Within ML-r2SCAN with HSE06 band edges, NbSn2 on diamond(001) (remark: this method failed a lab check) is found to have a φ$_{Bp}$ of 1.11 eV.
Hf6NiGe2 in P-62m was studied in ML-r2SCAN meta-GGA, where its magnetisation μ$_{0M}$ equals 0.045 T.
Cu2SnSb2 in P63/mmc was studied in ML-r2SCAN meta-GGA, where its L* value equals 88.2.
Within ML-r2SCAN + SOC, ZnTiO$_{3}$ in P$\bar{1}$ is found to have a spin-splitting parameter α of the conduction band of 0.0000 eV Å.